# Output of a DFT surrogate (not calculations)

With ML-r²SCAN, we obtain for Y4GaSb3 (space group #25) an imaginary permittivity ε″ at 633 nm of 11. With ML-r²SCAN, we obtain for La2NiAuZn4 (space group #38) an imaginary permittivity ε″ at 633 nm of 25. With ML-r²SCAN, we obtain for Y5MnIn4 (space group #157) an imaginary permittivity ε″ at 633 nm of 19. With ML-r²SCAN, we obtain for Ca5Mg2Bi2 (space group #64) an imaginary permittivity ε″ at 633 nm of 10. Calculations on PtScAgIn (space group #216) with ML-r²SCAN yield an imaginary permittivity ε″ at 633 nm of 9. With ML-r²SCAN, we obtain for Zr3Ti3AgAuN2 (space group #111) an imaginary permittivity ε″ at 633 nm of 21. Calculations on HfNiGa2 (space group Amm2) with ML-r²SCAN yield an imaginary permittivity ε″ at 633 nm of 23. With ML-r²SCAN, we obtain for TeNpPd2Zn2 (space group #164) an imaginary permittivity ε″ at 633 nm of 15. Calculations on ThAlP (space group #216) with ML-r²SCAN yield an imaginary permittivity ε″ at 633 nm of 11. Calculations on TiCoMo (space group #129) with ML-r2SCAN+rVV10 yield an imaginary permittivity ε″ at 633 nm of 34. With ML-r²SCAN, we obtain for SrIn3Ge (space group #107) an imaginary permittivity ε″ at 633 nm of 29. With ML-r²SCAN, we obtain for L12 ScRh3 an imaginary permittivity ε″ at 633 nm of 23.